Properties predicted by machine learning for known or invented materials (not simulated directly):

[ML-r²SCAN] triclinic Sc15Be2Pt3RhAu6 (P-1): plasma frequency = 2.05 eV
[ML-r2SCAN+rVV10] trigonal Ta2Ni6Te4CS (P3m1): modulus of rigidity = 31.8 GPa
[an ML model of a dielectric-dependent hybrid with spin–orbit coupling] Ba0.5Ca0.5Zr0.75Sn0.25O3/BiInO3, strained to Ba0.5Sr0.5TiO3 (001) (remark: this method failed a lab check): barrier height for holes going from Ba0.5Ca0.5Zr0.75Sn0.25O3 to BiInO3 = -1.42 eV
[ML-r2SCAN+rVV10 with HSE06 band edges] triclinic TeSe (P1), N substituting for Se, in the growth regime where the defect forms most readily (remark: further charges may be stable): defect formation enthalpy with the Fermi energy at midgap = 3.40 eV
[ML-r²SCAN] CaCuNi (Imma): plasma frequency = 3.87 eV
[ML-HSE] rhombohedral Cs3BeCdIO3 (R-3): estimated electronic band gap = 3.63 eV
[ML-r2SCAN+rVV10 with HSE06 band edges] KMgF3(110)/Ag2ZnSnS4(001) junction, lattice match 2: barrier height for holes going from KMgF3 to Ag2ZnSnS4 = -5.42 eV
[ML-r2SCAN+rVV10] CuAu(101)/ZnWO4(010) (wolframite type) (remark: this method failed a lab check): ideal work of separation = 0.71 J/m^2